crystal  space group  theory  plasma frequency [eV]
LaCu2Au2O4V2  C2/m  ML-DFT-r2SCAN  2.57